# Properties predicted by machine learning for materials that may not exist (not first-principles results)

ML-r2SCAN run on Sr2Ge4NiSi3 (#115) finished: formation enthalpy = -0.28 eV/atom
ML-r2SCAN run on olivine-type LiCdPO4 finished: G-modulus = 41.5 GPa
ML-r2SCAN run on Ra5CuNb36O96 (#6) finished: predicted electronic band gap = 1.17 eV
ML-r2SCAN+rVV10 run on PbAs2Se4 (#166), neutral Se vacancy, Se-rich finished: defect formation enthalpy ΔH_f = 1.40 eV
ML-r2SCAN run on La2S3 (#12), (1 0 -1) surface finished: ionization potential (IP) = 5.70 eV
ML-r2SCANh run on Be3(PO4)2 (#8) finished: clamped-ion dielectric permittivity ε(∞) = 2.55
ML-r2SCAN+rVV10 run on Tl2SrInCl5 (#36) finished: formation enthalpy = -1.68 eV/atom
ML-HSE06 run on Al3Fe3Pb2O11 (P21/c) finished: formation enthalpy = -2.14 eV/atom
ML-r2SCAN run on Zr2Rh3Zn (R-3m), (10-17) surface finished: surface energy per unit area = 1.96 J m-2
ML-r2SCAN with HSE06 band edges run on germanium (100) covered by purple plague (remark: this method failed a lab check) finished: Φ_Bn = 0.67 eV
ML-r2SCAN on a learned potential's paths run on Rh2Al3 (#164), Al hopping between interstitial positions, path: the easiest finished: diffusion energy barrier = 0.72 eV
ML-HSE06 + spin-orbit coupling run on In0.25Al0.75As0.1875P0.8125/GaAs1−xPx (x = 0.875) heterojunction, pseudomorphic on GaAs(001) (remark: this method failed a lab check) finished: CBM of GaAs0.125P0.875 relative to In0.25Al0.75As0.1875P0.8125 = 0.09 eV
ML-r2SCAN+rVV10 run on monolayer TiS3 on Pt3Sn(111) finished: ideal work of separation (unrelaxed) = 1.13 J m-2
ML-HSE06 run on C11H11MnN3O8 (#2) finished: predicted electronic band gap = 2.80 eV
ML-r2SCAN+rVV10 run on CdAlPS (#160), (11-20) surface finished: ionization potential (IP) = 6.08 eV
ML-r2SCAN+rVV10 run on Cd(0001) on NbC(001) (rock salt structure) (remark: this method failed a lab check) finished: interfacial work of separation = 1.09 J m-2
ML-r2SCAN+rVV10 with HSE06 band edges run on P63/mmc NbSe2(0001) on P63/mmc MoS2(0001) (remark: this method failed a lab check) finished: Φ_Bn = 1.15 eV
ML-r2SCAN+rVV10 run on non-crystalline Ge16Sb39Te5Se40 (at.%) (remark: a learned potential made the glass) finished: mass density (ρ) = 5.32 g/cc
ML-r2SCAN run on amorphous Si84B16 oxynitride with 71% N (remark: a learned potential made the glass) finished: dielectric constant κ (static) = 6.88
ML-r2SCAN run on LaMg6In4 (#187) finished: intrinsic resistivity at 300 K = 28.2 micro-ohm cm
ML-r2SCAN0 run on Mg23CuHf4O32 (#8) finished: formation enthalpy = -3.08 eV/atom
an ML model of a dielectric-dependent hybrid + spin-orbit coupling run on calcium titanate/barium zirconate heterojunction, pseudomorphic on PbZr0.25Sn0.75O3(001) (remark: this method failed a lab check) finished: VBM of CaTiO3 relative to BaZrO3 = 0.59 eV
ML-r2SCANh run on Rb2Bi4Se7 (#161) finished: clamped-ion dielectric permittivity ε(∞) = 9.6
ML-RPBE run on Ba7In3O2 (#139), (1 1 0) surface finished: N adsorption energy (RPBE) = -0.19 eV
ML-r2SCAN run on Co2Ag3Pb3AuO6 (P-1) finished: electron effective mass = 0.58 m₀
ML-r2SCAN run on Mg3Al14O24 (#8) (remark: without LO-TO splitting) finished: ω_max(Γ) = 889 cm⁻¹
ML-r2SCAN run on Y4Ni15Sn (#123) finished: plasma frequency = 2.49 eV
ML-r2SCAN run on OsP4 (#2), (0 0 1) surface finished: surface energy per unit area = 1.52 J m-2
ML-r2SCAN+rVV10 with HSE06 band edges run on hexagonal BaAgSb (10-12) grown on rhombohedral LaCuO2 (11-20) finished: VBM of BaAgSb relative to LaCuO2 = 2.72 eV
ML-r2SCAN+rVV10 run on amorphous Y70B30 oxynitride with 67% N (remark: a learned potential made the glass) finished: Young's modulus E = 105 GPa
ML-r2SCAN+rVV10 with HSE06 band edges run on cubic rubidium auride (110) grown on tetragonal zirconia (101) finished: VBM of RbAu relative to ZrO2 = 3.39 eV
ML-r2SCAN run on AgPd(CO3)2 (P-1) finished: bulk elastic modulus = 82 GPa